ML-r²SCAN predicts that tetragonal intermetallic NbPt5Al (P4/mmm, tetragonal) has a bulk elastic modulus of 237 GPa.

ML-r2SCAN+rVV10 gives the ML Bi2Te3/VS2 interface an unrelaxed separation energy per unit area of 0.29 J/m^2.

ML-r2SCAN+rVV10 predicts that a Ba(110)/N-terminated TaN(11−21) (ε-TaN structure) stack (remark: this method failed a lab check) has a W_sep of 1.95 J/m^2.

ML-r²SCAN gives a-SiO2 with a MoSc metal gate (remark: a learned potential made the glass) an unrelaxed interfacial separation energy per unit area of 3.20 J/m^2.

ML-r2SCAN+rVV10 with HSE06 band edges predicts that the ML MoS2/NbSe2 interface (remark: this method failed a lab check) has an electron barrier height of 1.42 eV.

ML-HSE gives Y3SnN2 (Pmmn) a formation energy per atom of -1.39 eV per atom.

ML-HSE predicts that tetragonal strontium molybdenum sulfide Sr2MoS4 (P-42m, tetragonal) has an ε∞ of 5.61.

ML-r²SCAN gives tetragonal AgHgGaGeP2S2 (P-42_1m, tetragonal) (temperature: 300) a κL (avg., isotopically pure, 300 K, r2SCAN-BTE) of 1.19 W m-1 K-1.

an ML model of a dielectric-dependent hybrid + spin-orbit coupling predicts that the junction between NaTa0.25Sb0.75O3 and YInO3, coherently strained to (001)-oriented Sr0.5Ca0.5HfO3 (remark: this method failed a lab check) has a conduction band offset of YInO3 with respect to NaTa0.25Sb0.75O3 of 1.87 eV.

ML-r²SCAN gives monoclinic Sr6CuC2I6O6 (C2/m, monoclinic) an electron effective mass of 9.8 mₑ.

ML-r2SCAN+rVV10 predicts that a Pd(001)/HfO2(100) (polar orthorhombic hafnia structure) stack (remark: this method failed a lab check) has a W_sep of 1.39 J/m^2.

ML-r2SCAN with HSE06 band edges gives the Ta5B6–CdS(10-10) interface (remark: this method failed a lab check) an electron barrier height of 0.18 eV.